MgZnPo2 (P-6m2) was studied in ML-G0W0 with spin-orbit coupling, where its estimated Eg equals 0.40 eV. Ge1 Mo2 S6 (P-3m1) was studied in ML-HSE06, where its estimated Eg equals 0.81 eV. Within ML-evGW0, Ge1 O3 Sb2 (P212121) is found to have an estimated Eg of 1.86 eV. sodium vanadium trioxide (Cc) was studied in ML-HSE06, where its estimated Eg equals 3.79 eV. Ac1 Cl1 O4 Se1 (Fdd2) was studied in ML-HSE06, where its estimated Eg equals 5.62 eV. Ge1 Ir1 Mn2 Ni4 Pr1 Rh1 (P3m1) was studied in ML-HSE06 (remark: 4f levels left out), where its estimated Eg equals 0.00 eV. Within ML-HSE06, K2Li2PbO4 (C2/m) is found to have an estimated Eg of 3.06 eV. Within ML-DD-r²SCANH with spin-orbit coupling, Ca2 Cd1 Se5 Si2 Zn1 (P21/c) is found to have an estimated Eg of 1.97 eV. Ba2 F1 N1 (Fd-3m) was studied in ML-HSE06, where its estimated Eg equals 1.79 eV. Within ML-G0W0 with spin-orbit coupling, Cd1 Li2 Si1 Te4 (P21/m) is found to have an estimated Eg of 2.25 eV. Within ML-HSE06, In3Ga9Pb2O20 (I4/m) is found to have an estimated Eg of 3.81 eV. Within ML-HSE06, Sr2BN2Cl (Pnma) is found to have an estimated Eg of 3.93 eV.